| compound | symmetry | theory | incompressibility [GPa] |
|---|---|---|---|
| hexagonal Y2DyTe | P63/mmc, hexagonal | ML-r2SCAN | 51.6 |
| Cu6ZnGa | P-6m2 | ML-r2SCAN | 148 |
| RbTmZrSe4 | P-1 | ML-r2SCAN+rVV10 | 29.0 |
| tetragonal ZrNbBi | I4/mmm, tetragonal | ML-r2SCAN | 98 |